A fitted model's guesses (not calculations).

Task: estimate the ML-HSE06 result for Y vacancy in YGa3N4 in Cm (remark: further charges may be stable).
Answer: transition level below conduction band (0/-1) 0.82 eV

Q: What does ML-r²SCAN with HSE06 band edges give for palladium on the beryllium site in Be2Ge in Fm-3m, no. 225 (remark: further charges may be stable)?
A: The transition level below conduction band (0/-1) is 0.53 eV.

Task: estimate the ML-HSE06 result for a sulfur-on-zinc antisite defect in Zn3BaS4 in I-42m, no. 121 (remark: further charges may be stable).
Answer: transition level below conduction band (0/-1) 1.52 eV

Task: estimate the ML-HSE06 result for europium on the lanthanum site in LaMg2NbN4 in Pmn21, no. 31 (remark: further charges may be stable).
Answer: transition level below conduction band (0/-1) 1.37 eV

Q: What does ML-r²SCAN with HSE06 band edges give for a gold self-interstitial in TlAuHfO5 in P1, no. 1 (remark: further charges may be stable)?
A: The transition level below conduction band (0/-1) is 0.36 eV.

Q: What does ML-HSE06 give for Co on Zr's site in Zr2SeS3 in C2/m (remark: further charges may be stable)?
A: The transition level below conduction band (0/-1) is 0.92 eV.

Q: What does ML-HSE06 give for lithium on the cadmium site in CdAlAsTe in P43, no. 78 (remark: further charges may be stable)?
A: The transition level below conduction band (0/-1) is 1.77 eV.

Task: estimate the ML-r²SCAN with HSE06 band edges result for a vacancy on the oxygen sublattice in Sr3WI6O21 in P212121, no. 19 (remark: further charges may be stable).
Answer: transition level below conduction band (0/-1) 1.03 eV